interface of Hg0.4375Zn0.25Mg0.3125Te with Cd0.75Mg0.25Se0.0625Te0.9375 grown on Hg0.6875Zn0.3125Te(001); ML-HSE06 + SOC (remark: this method failed a lab check); hole barrier from Hg0.4375Zn0.25Mg0.3125Te into Cd0.75Mg0.25Se0.0625Te0.9375: 0.20 eV
In0.75Al0.25Sb/In0.5625Al0.3125Ga0.125Sb on In0.25Al0.75Sb(001); ML-HSE06 + SOC (remark: this method failed a lab check); hole barrier from In0.75Al0.25Sb into In0.5625Al0.3125Ga0.125Sb: 0.08 eV
interface of GaSb0.9375As0.0625 with Al0.1875Ga0.8125As0.25Sb0.75 grown on In0.25Al0.75As(001); ML-HSE06 + SOC (remark: this method failed a lab check); hole barrier from GaAs0.0625Sb0.9375 into Al0.1875Ga0.8125As0.25Sb0.75: 0.25 eV
Al0.625Ga0.375As0.1875Sb0.8125/Al0.375Ga0.625As0.0625Sb0.9375 on InAs0.6875P0.3125(001); ML-HSE06 + SOC (remark: this method failed a lab check); hole barrier from Al0.625Ga0.375As0.1875Sb0.8125 into Al0.375Ga0.625As0.0625Sb0.9375: -0.21 eV
interface of InP with In0.1875Ga0.8125As0.5625P0.4375 grown on Al0.5Ga0.5P(110); ML-HSE06 + SOC (remark: this method failed a lab check); hole barrier from InP into In0.1875Ga0.8125As0.5625P0.4375: -0.06 eV
GaAs/In0.375Al0.625As0.75P0.25 on InP(001); ML-HSE06 + SOC (remark: this method failed a lab check); hole barrier from GaAs into In0.375Al0.625As0.75P0.25: 0.52 eV
Si0.25Ge0.75/Si0.6875Ge0.3125 on Ge(110); ML-HSE06 + SOC (remark: this method failed a lab check); hole barrier from Si0.25Ge0.75 into Si0.6875Ge0.3125: 0.24 eV
interface of InP with In0.75Ga0.25As0.8125P0.1875 grown on AlAs0.875Sb0.125(001); ML-HSE06 + SOC (remark: this method failed a lab check); hole barrier from InP into In0.75Ga0.25As0.8125P0.1875: -0.45 eV
interface of Al0.125Ga0.875P0.5Sb0.5 with Si grown on Ge(110); ML-HSE06 + SOC (remark: this method failed a lab check); hole barrier from Al0.125Ga0.875P0.5Sb0.5 into Si: 0.43 eV
interface of Ge0.9375Si0.0625 with Ge0.90625Si0.09375 grown on Si0.5Ge0.5(001); ML-HSE06 + SOC (remark: this method failed a lab check); hole barrier from Si0.0625Ge0.9375 into Si0.09375Ge0.90625: 0.03 eV
interface of Al0.125In0.875P with AlP0.4375As0.5625 grown on AlP(001); ML-HSE06 + SOC (remark: this method failed a lab check); hole barrier from In0.875Al0.125P into AlAs0.5625P0.4375: 0.40 eV
interface of In0.0625Ga0.9375As0.875Sb0.125 with GaP grown on In0.5Al0.5As(001); ML-HSE06 + SOC (remark: this method failed a lab check); hole barrier from In0.0625Ga0.9375As0.875Sb0.125 into GaP: 0.27 eV
interface of Ga0.875In0.125As with GaP0.3125As0.6875 grown on GaSb(001); ML-HSE06 + SOC (remark: this method failed a lab check); hole barrier from In0.125Ga0.875As into GaAs0.6875P0.3125: 0.01 eV
interface of ZnSe with Zn0.125Cd0.5Mg0.375S grown on Si(001); ML-HSE06 + SOC (remark: this method failed a lab check); hole barrier from ZnSe into Zn0.125Cd0.5Mg0.375S: 0.97 eV
InAs0.625P0.375/Hg0.5Mg0.5S on GaAs0.4375Sb0.5625(110); ML-HSE06 + SOC (remark: this method failed a lab check); hole barrier from InAs0.625P0.375 into Hg0.5Mg0.5S: 1.22 eV
Al0.8125Ga0.1875As/GaP on Si0.3125Ge0.6875(001); ML-HSE06 + SOC (remark: this method failed a lab check); hole barrier from Al0.8125Ga0.1875As into GaP: -0.12 eV
ZnTe/Si0.15625Ge0.84375 on Ge(110); ML-HSE06 + SOC (remark: this method failed a lab check); hole barrier from ZnTe into Si0.15625Ge0.84375: -0.19 eV
interface of Ga0.8125Al0.1875P with Ga0.9375In0.0625As grown on In0.375Al0.625As(001); ML-HSE06 + SOC (remark: this method failed a lab check); hole barrier from Al0.1875Ga0.8125P into In0.0625Ga0.9375As: -0.31 eV
MgSe0.5Te0.5/Cd0.3125Mg0.6875S0.125Te0.875 on CdSe0.5625Te0.4375(110); ML-HSE06 + SOC (remark: this method failed a lab check); hole barrier from MgSe0.5Te0.5 into Cd0.3125Mg0.6875S0.125Te0.875: -0.45 eV
interface of AlSb0.5625P0.4375 with In0.3125Ga0.6875As0.9375P0.0625 grown on GaP(001); ML-HSE06 + SOC (remark: this method failed a lab check); hole barrier from AlP0.4375Sb0.5625 into In0.3125Ga0.6875As0.9375P0.0625: 0.11 eV
Zn0.3125Cd0.6875Se/Al0.25Ga0.75Sb on In0.4375Al0.5625As(001); ML-HSE06 + SOC (remark: this method failed a lab check); hole barrier from Zn0.3125Cd0.6875Se into Al0.25Ga0.75Sb: -1.59 eV
Al0.125Ga0.875As0.5P0.5/In0.3125Al0.375Ga0.3125As on GaAs(110); ML-HSE06 + SOC (remark: this method failed a lab check); hole barrier from Al0.125Ga0.875As0.5P0.5 into In0.3125Al0.375Ga0.3125As: -0.20 eV
interface of Al0.5625In0.4375As with Ga0.375In0.625P grown on InP(110); ML-HSE06 + SOC (remark: this method failed a lab check); hole barrier from In0.4375Al0.5625As into In0.625Ga0.375P: 0.05 eV
interface of GaSb0.0625As0.9375 with InP0.25As0.75 grown on Ge(001); ML-HSE06 + SOC (remark: this method failed a lab check); hole barrier from GaAs0.9375Sb0.0625 into InAs0.75P0.25: -0.12 eV
In0.3125Al0.5Ga0.1875As/In0.5625Al0.4375As0.6875P0.3125 on In0.1875Al0.8125P(001); ML-HSE06 + SOC (remark: this method failed a lab check); hole barrier from In0.3125Al0.5Ga0.1875As into In0.5625Al0.4375As0.6875P0.3125: 0.06 eV
interface of In0.1875Al0.8125As0.6875P0.3125 with AlAs grown on InP(001); ML-HSE06 + SOC (remark: this method failed a lab check); hole barrier from In0.1875Al0.8125As0.6875P0.3125 into AlAs: -0.01 eV
interface of InP with InSb0.3125P0.6875 grown on InP0.625Sb0.375(001); ML-HSE06 + SOC (remark: this method failed a lab check); hole barrier from InP into InP0.6875Sb0.3125: -0.35 eV
interface of Ge with Ge0.125Si0.875 grown on GaAs(001); ML-HSE06 + SOC (remark: this method failed a lab check); hole barrier from Ge into Si0.875Ge0.125: 0.54 eV
interface of In0.5Al0.1875Ga0.3125As with CdSe grown on InP(001); ML-HSE06 + SOC (remark: this method failed a lab check); hole barrier from In0.5Al0.1875Ga0.3125As into CdSe: 0.63 eV
interface of Al0.0625In0.9375As with Mg0.3125Hg0.6875Te grown on CdTe(001); ML-HSE06 + SOC (remark: this method failed a lab check); hole barrier from In0.9375Al0.0625As into Hg0.6875Mg0.3125Te: 0.15 eV
interface of In0.9375Ga0.0625As0.25P0.75 with In0.375Al0.5Ga0.125As grown on InP(001); ML-HSE06 + SOC (remark: this method failed a lab check); hole barrier from In0.9375Ga0.0625As0.25P0.75 into In0.375Al0.5Ga0.125As: -0.07 eV
interface of Ge0.75Si0.25 with Si0.46875Ge0.40625Sn0.125 grown on Ge(110); ML-HSE06 + SOC (remark: this method failed a lab check); hole barrier from Si0.25Ge0.75 into Si0.46875Ge0.40625Sn0.125: 0.02 eV